Machine-learning estimates, not calculations

tetragonal FeNi(101) grown on cubic AlP(110)
functional: estimated r2SCAN+rVV10
remark: this method failed a lab check: work of separation
work of separation W<sub>sep</sub>: 2.13 J/m^2

α-AlAsO<sub>4</sub>(10-12) grown on cubic C(110)
functional: estimated r2SCAN+rVV10
work of separation W<sub>sep</sub>: 2 J/m^2

cubic Ir(111) grown on orthorhombic GeSe(100)
functional: estimated r2SCAN+rVV10
remark: this method failed a lab check: work of separation
work of separation W<sub>sep</sub>: 2.01 J/m^2

hexagonal YCu<sub>5</sub>(0001) grown on cubic SrCl<sub>2</sub>(111)
functional: estimated r2SCAN+rVV10
remark: this method failed a lab check: work of separation
work of separation W<sub>sep</sub>: 0.78 J/m^2